Task: estimate the ML-r2SCAN+rVV10 and PBEsol+U result for Ga₂SiS₅ in P1̄.
Answer: optical dielectric constant 5.74

Q: What does ML-r2SCAN+U and HSE06 give for TiGe₂O₆ in Pnnm?
A: The optical dielectric constant is 4.60.

Q: What does ML-DFT-r2SCAN give for BaCu2GeSe4 in P3121?
A: The high-frequency dielectric constant ε∞ (r2SCAN) is 8.6.

Q: What does ML-DFT-r2SCAN give for AlIn2BiTe6 in P21?
A: The high-frequency dielectric constant ε∞ (r2SCAN) is 9.5.

Task: estimate the ML-DFT-r2SCAN result for Ni₈N₃H₈O₂F₁₁ in P1.
Answer: high-frequency dielectric constant ε∞ (r2SCAN) 2.97

Q: What does ML-DFT-HSE06 give for Ta₂NdFrO₇ in P4/mmm?
A: The optical dielectric constant is 3.79.

Task: estimate the ML-DFT-r2SCAN result for KCuHfS3 in Cmcm.
Answer: high-frequency dielectric constant ε∞ (r2SCAN) 6.55

Task: estimate the ML-DFT-HSE06 result for Ti4SnO10 in P-1.
Answer: optical dielectric constant 5.56

Q: What does ML-r2SCAN and HSE06 give for Cs2Rb2Ca7H18 in P21?
A: The optical dielectric constant is 3.12.

Q: What does ML-DFT-r2SCAN give for VNa₂K₇N₂O₁₂ in I2₁2₁2₁?
A: The optical dielectric constant is 2.48.

Q: What does ML-DFT-r2SCAN give for AcBi2O4Br in P4/mmm?
A: The high-frequency dielectric constant ε∞ (r2SCAN) is 5.29.

Q: What does ML-DFT-HSE06 give for Cr₂Cu₂GeO₆ in C2/m?
A: The optical dielectric constant is 4.53.

Q: What does ML-DFT-r2SCAN give for Ag₂CdMgEr₂Te₆ in Pmma?
A: The high-frequency dielectric constant ε∞ (r2SCAN) is 8.8.

Task: estimate the ML-r2SCAN+U and HSE06 result for NbCrO₃ in P1̄.
Answer: optical dielectric constant 6.98

Q: What does ML-DFT-HSE06 give for Ca₂SiS₄ in Ama2?
A: The optical dielectric constant is 4.50.

Q: What does ML-DFT-HSE06 give for AlNi₂BiO₆ in R3?
A: The optical dielectric constant is 5.02.